To the reader: each result here is what a machine-learned model estimates the named functional would give, not a calculation or measurement. Some random noise has been added.

Question: For interstitial vanadium added to a vacancy with four Bi on neighbouring lattice sites in Ge (remark: all defects neutral), what is the interstitial-to-cluster binding energy in estimated HSE06? Answer: 0.88 eV.
In estimated HSE06, the cumulative binding energy associated with a dopant-vacancy complex of composition N3SnV in germanium (remark: all defects neutral) is 5.4 eV.
Going by estimated HSE06, the pair binding energy (energy of the isolated neutral defects minus that of the neutral pair) for SiGe, ordered as zinc blende (the real alloy is random) containing a single C atom replacing Si and the H_i defect as nearest neighbours should be 1.4 eV.
The estimated HSE06 number for the neutral-pair binding energy (positive when the pair is more stable than its separate neutral parts) of La substituting for Si and the H_i defect on neighbouring sites in silicon is 2.3 eV.
Estimated HSE06 predicts the pairing energy (isolated neutral defects minus neutral pair, positive if bound) for Sn at a site normally held by Si next to an extra Cu atom between lattice sites in SiGe, ordered as zinc blende (the real alloy is random) to be 0.3 eV.
Note on the defect in silicon made by adding a single Zn interstitial to a monovacancy with four Mg substituted in its first shell (remark: all defects neutral): incremental interstitial binding energy with estimated HSE06 is 3.1 eV.
For a complex of an extra Cr atom between lattice sites and substitutional Li on the Si site at nearest-neighbour separation in SiGe, ordered as zinc blende (the real alloy is random), estimated HSE06 gives the pair binding strength (energy by which the neutral pair lies below its separate neutral constituents) as 2.46 eV.
System: an interstitial H atom attached to a vacant site bordered by one Se in substitutional positions in Ge (Fd-3m); functional: estimated HSE06; capture energy (drop in energy on adding one neutral interstitial to the neutral cluster): 1.9 eV.
Here the full dissociation energy (cost of separating the cluster into a vacancy and individual dopants, all neutral) for the Sb2PV complex in Ge is given by estimated HSE06 as 4.5 eV.
As for the defect in Ge made by adding an extra Ru atom between lattice sites to a single SbV defect, the trap binding energy (last interstitial only, all species neutral, positive if trapped) with estimated HSE06 comes out at about 3.5 eV.
The entry for germanium containing Pd at an interstitial site attached to a vacancy decorated with two Ga on adjacent substitutional sites (remark: all defects neutral) records the estimated HSE06 interstitial trapping energy as about 3.6 eV.
